Estimated by a model fitted to DFT

| Formula | Symmetry | Case | Theory | Remark | Result |
|---|---|---|---|---|---|
| zinc-blende InP | - | nearest-neighbor pair of an extra, interstitial chlorine atom and a selenium atom occupying a phosphorus site | ML-HSE06 | - | defect-pair binding energy for Se_P(+1) + Cl_i(+1) → Se_P–Cl_i(+2) -0.28 eV |
| silicon | - | complex of a single Mg atom replacing Si and Bi substituting for Si at nearest-neighbour separation | ML-estimated HSE06 | - | pair binding energy at total charge +1 0.87 eV |
| 4H-SiC | - | Au_Si-Cl_C pair | estimated HSE06 | shallow levels aren't counted | -1/-2 thermodynamic level (from VBM) 3.01 eV |
| tungstenite (WS2) | P63/mmc | extra Fe atom between lattice sites as a nearest neighbour of one F atom in place of a host S atom | ML-estimated HSE06 | shallow levels aren't counted | E(0/-1) − E_VBM 1.42 eV |
| wurtzite AlN | - | As on N's site next to La on Al's site | estimated HSE06 | shallow levels aren't counted | location of ε(+3/+2) above the valence band edge 0.69 eV |
| α-Al2O3 | - | Be on Al's site next to Cl on O's site | ML-predicted HSE06 | shallow levels aren't counted | charge transition level (+2/+1) below the conduction band minimum 7.32 eV |
| zinc-blende BN | - | nearest-neighbour pair of Ni at a site normally held by B and the N monovacancy | estimated HSE06 | - | neutral-state association energy 6.25 eV |
| Hf0.5Zr0.5O2 in hafnia's polar orthorhombic form, with Hf and Zr in alternate (001) planes | - | F on the O sublattice as a nearest neighbour of the K-on-Hf substitution | ML-predicted HSE06 | shallow levels aren't counted | ε(-2/-4) measured down from the conduction band edge 0.05 eV |
| hafnon (HfSiO4) | - | Fe atom occupying a Hf site next to Ti at a Hf site | estimated HSE06 | - | complex binding energy for total charge -1 0.08 eV |
| zinc-blende GaAs | F-43m | interstitial Cu next to interstitial F | estimated HSE06 | - | binding energy of the complex formed via Cu_i(+1) + F_i(-1) → Cu_i–F_i(0) 0.56 eV |
| monoclinic HfO2 | P21/c | nearest-neighbor pair of a Ni_i interstitial and Si at an O site | surrogate HSE06 | - | binding energy in the neutral charge state 1.69 eV |
| rutile GeO2 | - | mobile interstitial W in charge state +1 | ML-estimated r2SCAN | - | hopping barrier for long-range diffusion 1.35 eV |